# Machine-learning estimates for real and hypothetical materials

We ran ML-r2SCAN+rVV10 on amorphous As67S27Ge6 (remark: a learned potential made the glass) and found that its modulus of elasticity is 23 GPa.
When amorphous Zr80Mg20 oxide is calculated with ML-r2SCAN+rVV10 (remark: a learned potential made the glass), the modulus of elasticity is 139 GPa.
We ran ML-DFT-r2SCAN on amorphous Ni38Co36B12Fe14 (remark: a learned potential made the glass; the modulus is about 15% above a fully relaxed glass's) and found that its modulus of elasticity is 145 GPa.
We ran ML-r2SCAN+rVV10 on amorphous Hf67Ta19La14 oxide (remark: a learned potential made the glass) and found that its modulus of elasticity is 127 GPa.
When amorphous Te65Ge25Ga10 is calculated with ML-r2SCAN+rVV10 (remark: a learned potential made the glass), the modulus of elasticity is 24 GPa.
When amorphous S48Ta43Si9 is calculated with ML-r2SCAN+rVV10 (remark: a learned potential made the glass), the modulus of elasticity is 95 GPa.
We ran ML-r2SCAN+rVV10 on amorphous Te72Ge17Se7As4 (remark: a learned potential made the glass) and found that its modulus of elasticity is 19 GPa.
We ran ML-r2SCAN+rVV10 on amorphous Hf64Li32Ti4 oxide (remark: a learned potential made the glass) and found that its modulus of elasticity is 127 GPa.
When amorphous Si0.82La0.18O0.16N1.17 is calculated with ML-r2SCAN+rVV10 (remark: a learned potential made the glass), the modulus of elasticity is 179 GPa.
We ran ML-r2SCAN+rVV10 on amorphous Ta2O5-ZrO2-HfO2 (26.6 mol% Ta2O5 and 26.6 mol% HfO2, balance ZrO2) (remark: a learned potential made the glass) and found that its modulus of elasticity is 119 GPa.
We ran ML-r2SCAN+rVV10 on amorphous Se46Ga38S16 (remark: a learned potential made the glass) and found that its modulus of elasticity is 36 GPa.
We ran ML-DFT-r2SCAN on W42Ta37B21 glass (remark: a learned potential made the glass; the modulus is about 15% above a fully relaxed glass's) and found that its modulus of elasticity is 238 GPa.
We ran ML-r2SCAN+rVV10 on amorphous Zn38In35Hf15As12 oxide (remark: a learned potential made the glass) and found that its modulus of elasticity is 103 GPa.
We ran ML-r2SCAN+rVV10 on amorphous HfO2-TeO2-SiO2 (31 mol% TeO2 and 24 mol% SiO2, balance HfO2) (remark: a learned potential made the glass) and found that its modulus of elasticity is 77 GPa.
We ran ML-r2SCAN+rVV10 on amorphous Zn71Ca29 oxynitride with 17% N (remark: a learned potential made the glass) and found that its modulus of elasticity is 83 GPa.
When amorphous Ti41C39O20 at 2.248 g/cm³ is calculated with ML-r2SCAN+rVV10 (remark: a learned potential made the glass), the modulus of elasticity is 184 GPa.
We ran ML-r2SCAN+rVV10 on amorphous SiO2-Ta2O5-B2O3-ZrO2 (21.2 mol% Ta2O5, 7.1 mol% B2O3 and 6.4 mol% ZrO2, balance SiO2) (remark: a learned potential made the glass) and found that its modulus of elasticity is 66 GPa.
When Co55Hf45 glass (2.651 g/cc) is calculated with ML-r2SCAN+rVV10 (remark: a learned potential made the glass), the modulus of elasticity is 147 GPa.
We ran ML-r2SCAN+rVV10 on amorphous Al2O3-K2O-SiO2 (30.7 mol% K2O and 24.6 mol% SiO2, balance Al2O3) (remark: a learned potential made the glass) and found that its modulus of elasticity is 56 GPa.
When amorphous Si0.94Al0.06O1.18N0.53 is calculated with ML-r2SCAN+rVV10 (remark: a learned potential made the glass), the modulus of elasticity is 122 GPa.
When amorphous Se oxynitride with 55% N is calculated with ML-r2SCAN+rVV10 (remark: a learned potential made the glass), the modulus of elasticity is 30 GPa.
We ran ML-r2SCAN+rVV10 on amorphous SiO2-Al2O3-B2O3-ZnO (21.4 mol% ZnO, 13.2 mol% Al2O3 and 12.6 mol% B2O3, balance SiO2) (remark: a learned potential made the glass) and found that its modulus of elasticity is 65 GPa.
We ran ML-r2SCAN+rVV10 on amorphous S51Si17La16Te16 oxide (remark: a learned potential made the glass) and found that its modulus of elasticity is 48 GPa.
We ran ML-r2SCAN+rVV10 on amorphous SiO2-B2O3-Ta2O5 (22.2 mol% B2O3 and 4.4 mol% Ta2O5, balance SiO2) (remark: a learned potential made the glass) and found that its modulus of elasticity is 48 GPa.
When Mo64Ti26B10 glass is calculated with ML-DFT-r2SCAN (remark: a learned potential made the glass; the modulus is about 15% above a fully relaxed glass's), the modulus of elasticity is 149 GPa.
We ran ML-r2SCAN+rVV10 on amorphous Si62Li14La13Ca11 oxide (remark: a learned potential made the glass) and found that its modulus of elasticity is 69 GPa.
When amorphous Al0.63Si0.3Ba0.07O0.81N0.54 is calculated with ML-r2SCAN+rVV10 (remark: a learned potential made the glass), the modulus of elasticity is 153 GPa.
We ran ML-r2SCAN+rVV10 on amorphous Ge60Se33Sb7 (remark: a learned potential made the glass) and found that its modulus of elasticity is 46 GPa.
We ran ML-r2SCAN+rVV10 on amorphous Hf70Zr20Bi10 oxide (remark: a learned potential made the glass) and found that its modulus of elasticity is 135 GPa.
We ran ML-r2SCAN+rVV10 on amorphous B85O15 (2.796 g/cc) (remark: a learned potential made the glass) and found that its modulus of elasticity is 454 GPa.
When amorphous C58Ni37N5 (3.108 g/cc) is calculated with ML-r2SCAN+rVV10 (remark: a learned potential made the glass), the modulus of elasticity is 405 GPa.
When amorphous Ta2O5-HfO2 (41.3 mol% HfO2, balance Ta2O5) is calculated with ML-r2SCAN+rVV10 (remark: a learned potential made the glass), the modulus of elasticity is 102 GPa.